README: all listed values are machine-learned estimates of what the stated method would give and should not be cited as calculations or measurements. Some random noise has been added.

The ML-r2SCAN number for the segregation energy (best interface site versus semiconductor bulk, negative values favour pile-up) of a single Cl interstitial at the SiGe(001) face beneath a layer of NiAs (remark: an idealized interface) is -3.4 eV.
In the ML-r2SCAN description of Be on a host lattice site at the interface between Er and Si(110) (remark: an idealized interface), the segregation energy per dopant atom is -2.9 eV.
The interface segregation energy (lowest-energy interface site minus semiconductor bulk site) that ML-r2SCAN assigns to an interstitial Ti atom at the LaOs2/Si(111) interface (remark: an idealized interface) is -1.9 eV.
When the Pd interstitial at the plane of contact between amorphous Zr0.6Tm0.4O1.54N0.17 and Si(001) (remark: an idealized interface; a learned potential made the glass) is treated with ML-r2SCAN, the best-site segregation energy (interface minus semiconductor interior) is about -0.97 eV.
Checked the ML-r2SCAN interface segregation energy for an interface between Sn and Si(111) containing the Bi_Si substitutional defect (remark: an idealized interface) and got -1.3 eV.
As for a single Ga atom replacing Si at the plane of contact between PdSn3 (relaxed from COD 1536193) and Si(001) (remark: an idealized interface), the segregation energy (dopant energy at the best interface site minus that inside the semiconductor) with ML-r2SCAN comes out at -1.0 eV.
The ML-r2SCAN functional places the solute segregation energy (energy with the dopant at its preferred interface site less that with it in the semiconductor) for Bi on a host lattice site sitting between the YGe film and the Si(001) surface (remark: an idealized interface) at about -1.2 eV.
The ML-r2SCAN prediction for the best-site segregation energy of the S_Si substitutional defect at the interface of Si(001) with an overlayer of amorphous Sc0.8Y0.2O1.5 (remark: an idealized interface; a learned potential made the glass) is -1.17 eV.
Q: What is the ML-r2SCAN segregation energy per dopant atom for substitutional Be at the interface of Gd3Si5 on Ge(111) (remark: an idealized interface)? A: -0.45 eV.
Note that the ML-r2SCAN bulk-to-interface segregation energy for the Zr interstitial at the buried interface of amorphous Zr0.9Al0.1O1.95-covered Si(001) (remark: an idealized interface; a learned potential made the glass) is about -0.8 eV.
The ML-r2SCAN bulk-to-interface segregation energy for Sn substituting for Si at the junction of Yb and Si(001) (remark: an idealized interface) is about -1.1 eV.
